Values estimated by a neural network for known or invented materials (not simulated directly)

Compound & Symmetry & Case & Method & Result \\
\hline
hexagonal HoNbSc & P6$_3$/mmc & - & ML-r²SCAN & Debye temperature 249 K \\
monoclinic RhYZn$_3$ & P2$_1$/m & - & ML-r²SCAN & shear sound velocity 1.95 km s⁻¹ \\
tetragonal Fe$_2$In & I4/mmm & - & ML-r²SCAN & lightness (L*) 77.1 \\
BaSrCo10 & Im-3m & - & ML-r²SCAN & interband imaginary permittivity ε″ at 0.75 eV 44.8 \\
tetragonal Ga$_2$GeMgN$_4$ & I$\bar{4}$2m & temperature: 300 K & ML-r²SCAN & median group velocity of heat-carrying phonons 4.42 km s⁻¹ \\
Ba12Al9Co6Pb8F10 & C2/m & - & ML-r²SCAN & optical reflectivity R at 550 nm 41.8 % \\
CaBi6Se4(PSe4)4 & P-1 & - & ML-r2SCAN+rVV10 & Young's modulus 33.0 GPa \\
(100)-oriented tetragonal BaIn$_4$P$_{44}$S$_7$ surface & P$\bar{4}$ & from the bulk band edges & ML-HSE06 & EA 3.93 eV \\